crystal	space group	theory	predicted band gap E$_g$ [eV]
Rb$_2$SSe$_2$Ti	P-1	ML-r2SCAN+rVV10	1.57